Surrogate-model predictions

compound  symmetry  case  method  remark  result
zinc-blende BAs  -  migration of the Ti_B–Vac_B pair, charge state +1  ML-estimated r2SCAN  -  migration barrier 4.14 eV
2H-WS₂  -  iron-tantalum pair (Fe_W–Ta_W)  ML-predicted HSE06  -  binding energy (positive if they attract) (between neutral defects) -0.06 eV
monoclinic ZrO₂  -  Niᵢ migration, charge state +3  ML-estimated HSE06  -  migration barrier 3.25 eV
ZB GaAs  -  phosphorus-lithium pair (P_Ga–Liᵢ)  ML-estimated HSE06  -  binding energy (positive if they attract) (P_Ga(+2) + Li_i(+1) → P_Ga–Li_i(+3)) -0.71 eV
alpha-quartz SiO₂  P3₂21, no. 154  barium-carbon pair (Ba_Si–C_O)  ML-predicted HSE06  shallow levels aren't counted  transition level above valence band (-1/-2) 5.91 eV
garnet Y₃Al₅O₁₂  -  Teᵢ migration, charge state 0  estimated r2SCAN  -  migration barrier 0.69 eV
cubic diamond (C)  -  platinum-sulfur pair (Pt_C–S_C)  estimated HSE06  shallow levels aren't counted  transition level above valence band (-1/-2) 5.07 eV
polar orthorhombic HfO₂  Pca2₁, no. 29  calcium-sodium pair (Ca_Hf–Na_Hf)  estimated HSE06  shallow levels aren't counted  transition level above valence band (-1/-3) 1.54 eV
anatase TiO₂  -  chlorine-beryllium pair (Cl_O–Beᵢ)  ML-HSE06  -  binding energy (positive if they attract) (Cl_O(+3) + Be_i(+2) → Cl_O–Be_i(+5)) -0.53 eV
alpha-Al₂O₃  R-3c, no. 167  arsenic-barium pair (As_O–Ba_Al)  ML-predicted HSE06  -  binding energy (positive if they attract) (As_O(+1) + Ba_Al(-1) → As_O–Ba_Al(0)) 1.81 eV
ordered Hf₀.₅Zr₀.₅O₂  Pc, no. 7  boron-yttrium pair (B_Zr–Y_Zr), ordered alloy  estimated HSE06  shallow levels aren't counted  transition level above valence band (-2/-4) 5.5 eV
zincite (ZnO)  -  tin-zinc pair (Sn_Zn–Znᵢ)  ML-predicted HSE06  -  binding energy (positive if they attract) (between neutral defects) 0.05 eV
4H-SiC  P63mc  Cd on Si's site next to Si on C's site  surrogate HSE06  -  binding energy (positive if they attract) (between neutral defects) 1.43 eV
A-La₂O₃  -  fluorine-cobalt pair (F_O–Coᵢ)  ML-HSE06  shallow levels aren't counted  transition level above valence band (+4/+3) 1.26 eV
zinc-blende GaP  -  Zrᵢ migration, charge state +4  ML-predicted r2SCAN  -  migration barrier 2.17 eV
zinc-blende InP  -  Mnᵢ migration, charge state 0  ML-estimated r2SCAN  -  migration barrier 0.65 eV
zinc-blende CdTe  -  hafnium-iodine pair (Hf_Cd–I_Te)  surrogate HSE06  -  binding energy (positive if they attract) (Hf_Cd(+2) + I_Te(+1) → Hf_Cd–I_Te(+3)) -0.69 eV
diamond cubic Si  Fd-3m, no. 227  gallium-magnesium pair (Ga_Si–Mg_Si)  estimated HSE06  -  binding energy (positive if they attract) (between neutral defects) 1.35 eV
ZnTe  F-43m  Si migration by the vacancy mechanism, zinc-blende, on Zn's site, paired with a vacancy of Zn, charge 0  estimated r2SCAN  -  migration barrier 1.75 eV
beta-Ga2O3  C2/m  In on Ga's site next to Sb on Ga's site  ML-predicted HSE06  shallow levels aren't counted  transition level above valence band (+2/0) 3.37 eV
wurtzite GaN  P6₃mc, no. 186  arsenic-silicon pair (As_N–Si_N)  surrogate HSE06  -  binding energy (positive if they attract) (As_N(0) + Si_N(-1) → As_N–Si_N(-1)) 0.11 eV
InGaZnO₄  P2/m, no. 10  antimony-scandium pair (Sb_Zn–Sc_In), ordered alloy  ML-predicted HSE06  -  binding energy (positive if they attract) (Sb_Zn(+2) + Sc_In(0) → Sb_Zn–Sc_In(+2)) 0.08 eV
zinc-blende ZnS  -  Geᵢ migration, charge state +1  ML-r2SCAN  -  migration barrier 0.75 eV
wurtzite AlN  -  Crᵢ migration, charge state +1  ML-estimated HSE06  -  migration barrier 2.15 eV
zinc-blende Si₀.₅Ge₀.₅  -  arsenic-indium pair (As_Si–In_Si), ordered alloy  ML-estimated HSE06  -  binding energy (positive if they attract) (Fermi level at the valence band's top) 0.29 eV
NiSi2  Fm-3m  Ti migration by the vacancy mechanism, fluorite-type, on Si's site, paired with a vacancy of Si  surrogate r2SCAN  -  migration barrier 1.76 eV
rock-salt MgO  -  calcium-lutetium pair (Ca_Mg–Lu_Mg)  surrogate HSE06  -  binding energy (positive if they attract) (Ca_Mg(0) + Lu_Mg(0) + e⁻ → Ca_Mg–Lu_Mg(-1)) 0.2 eV
orthorhombic YF₃  -  Geᵢ migration, charge state +4  surrogate r2SCAN  -  migration barrier 1.99 eV
rhombohedral LaAlO₃  -  tungsten-hydrogen pair (W_La–Hᵢ)  ML-estimated HSE06  shallow levels aren't counted  transition level above valence band (-1/-2) 4.88 eV
HfSiO4  I41/amd  Cl on O's site next to Sr on Hf's site  ML-HSE06  -  binding energy (positive if they attract) (Cl_O(+1) + Sr_Hf(0) → Cl_O–Sr_Hf(+1)) 0.77 eV
2H-WSe₂  -  complex of nitrogen incorporated on the selenium sublattice and vanadium in an interstitial position  ML-predicted HSE06  shallow levels aren't counted  transition level above valence band (+1/0) 1.28 eV
cuprite (Cu₂O)  -  tin-yttrium pair (Sn_Cu–Y_Cu)  ML-HSE06  -  binding energy (positive if they attract) (between neutral defects) 0.59 eV